Estimates from a network trained on simulations.

According to ML-r2SCAN+rVV10, tetragonal Hf3Se2 in I4/mmm, No. 139 has an average linear thermal expansivity at T = 300 K of 9.3 ×10⁻⁶ K⁻¹.
According to ML-r2SCAN, quasi-harmonic to first order, orthorhombic HfFeSi3 in Immm, No. 71 has a mean linear thermal expansion coefficient at 300 K from r2SCAN of 8.4 ×10⁻⁶ K⁻¹.
According to ML-r2SCAN, quasi-harmonic to first order, Gd6Hf3SiGeTe in Cmcm has a mean linear thermal expansion coefficient at 300 K from r2SCAN of 10.4 ×10⁻⁶ K⁻¹.
According to ML-r2SCAN, quasi-harmonic to first order, triclinic V12C3N in P-1, No. 2 has a mean linear thermal expansion coefficient at 300 K from r2SCAN of 5.6 ×10⁻⁶ K⁻¹.
According to ML-DFT (r2SCAN), tetragonal InTe13Pt2 in I4/m, No. 87 has an average linear thermal expansivity at T = 300 K of 16.6 ×10⁻⁶ K⁻¹.
According to ML-r2SCAN, quasi-harmonic to first order, hexagonal Ru2Tc3Ga in P6_3/mmc, No. 194 has a mean linear thermal expansion coefficient at 300 K from r2SCAN of 7.8 ×10⁻⁶ K⁻¹.
According to ML-r2SCAN, quasi-harmonic to first order, Li4ZnGa2 in R3m has a mean linear thermal expansion coefficient at 300 K from r2SCAN of 29.6 ×10⁻⁶ K⁻¹.
According to ML-DFT (r2SCAN), cubic CuZn in Pm-3m, No. 221 has an average linear thermal expansivity at T = 300 K of 18.6 ×10⁻⁶ K⁻¹.